crystal, space group, system, method, remark, result
Cs2Ge2Bi4Pt2S13, P-1, -, "ML-HSE06, on the structure from r2SCAN+rVV10", -, electronic permittivity in HSE06 6.50
amorphous P87La13 oxide, -, -, ML-r2SCAN+rVV10, a learned potential made the glass, Young's modulus 52.8 GPa
LaCo2Si4, Pnma, -, ML-r2SCAN, -, plasma frequency 2.69 eV
monolayer BiOBr on PtTe2, -, -, ML-r2SCAN+rVV10, -, unrelaxed work of separation 0.22 J/m²
CaB3N, No. 164, (0001) facet, ML-r2SCAN, -, ionization energy 2.63 eV
Tb2MnAl3, R-3m, -, ML-r2SCAN, -, bulk modulus 80 GPa
Ni4MoGe, I422, -, ML-r2SCAN, -, phonon-limited resistivity at 300 K 34.5 μΩ cm
PbZnPaO4(OH), No. 62, -, ML-r2SCAN, -, bulk modulus 95 GPa
Ba2LaTi8WN15, Ama2, -, ML-r2SCAN, -, electronic permittivity 9.1
LiYBr4, No. 88, -, ML-DD-r2SCANH with spin-orbit coupling, -, estimated band gap 6.15 eV
K2LaBiSe4, No. 10, -, ML-r2SCAN+rVV10, -, mean electron effective mass 0.38 m_e
Mg2SiO4, No. 62, nitrogen replacing oxygen, ML-HSE06, further charges may be stable, transition level above valence band (+1/0) 0.96 eV